Estimates for ideal, clean interfaces

| formula | functional | remark | work of separation W_sep [J m-2] |
|---|---|---|---|
| AlInAs2 (001) [zincblende (100)] on LiBr (100) | ML-r²SCAN+rVV10 | - | 0.3 |
| Fm-3m Co2FeSi(111) on P63/mmc Ru(0001) | ML-r²SCAN+rVV10 | - | 4.7 |
| Pt3Ge (101) on Ta2GaC (0001) | ML-r²SCAN+rVV10 | - | 5.4 |
| LaSF (001) on rhombohedral InSe (0001) | ML-r²SCAN+rVV10 | - | 0.2 |
| TiSe2 (0001) on KNdS2 (10-11) | ML-r²SCAN+rVV10 | this method failed a lab check: work of separation | 0.3 |
| cubic GaN (110) on Ta2O5 (110) | ML-r²SCAN+rVV10 | - | 1.4 |
| P4/nmm CuMnAs(001) on Fdd2 Sr3As4(110) | ML-r²SCAN+rVV10 | this method failed a lab check: work of separation | 1.6 |
| Zr (0001) on Li2CN2 (101) | ML-r²SCAN+rVV10 | this method failed a lab check: work of separation | 0.9 |
| Fd-3m Si(110) on Pnma SrH2(100) | ML-r²SCAN+rVV10 | - | 1.7 |
| Pt (110) on Cu (111) | ML-r²SCAN+rVV10 | - | 4 |
| Fm-3m LuS(100) on R-3m Bi2Te3(0001) | ML-r²SCAN+rVV10 | this method failed a lab check: work of separation | 0.9 |
| Au (110) on FePt (101) | ML-r²SCAN+rVV10 | - | 2.6 |
| SrMg (111) on Ba5Ta4O15 (0001) | ML-r²SCAN+rVV10 | this method failed a lab check: work of separation | 1.7 |
| Ni3N (11-21) on RuO2 (100) | ML-r²SCAN+rVV10 | - | 2.2 |
| BaAg2 (121) on TiB2 (10-11) | ML-r²SCAN+rVV10 | - | 1.8 |
| Na (110) on SnO (001) | ML-r²SCAN+rVV10 | this method failed a lab check: work of separation | 0.3 |